Surrogate-model predictions

estimated HSE06 predicts that Re_La-C_La in hexagonal lanthanum(III) oxide (remark: shallow levels aren't counted) has a transition level (+/-) below Ec of 1.54 eV.